# Approximate values from a learned model for known or invented materials (not calculations)

[ML-r²SCAN+U+rVV10] LiMnCl3 in R-3: effective mass of a hole (m*h) = 5 m0
[ML-DFT (r2SCAN)] K₃SmTi₂Tl₂B₂O₁₃ in P-1 (remark: without LO-TO splitting): highest Γ-point phonon frequency = 1220 1/cm
[ML-DFT (r2SCAN)] Mn5ZnAl2 in Pbam: Drude plasma energy ħΩ_p = 2.8 eV
[ML-DFT (r2SCAN)] YTaSi₃ (10-12) surface in P6₃/mmc: E_vac − EF = 4.2 eV